Neural-network predictions (not simulated directly):

Rb2Ca2UO6 (No. 12); ML-r2SCAN; hole mass 4.7 m_e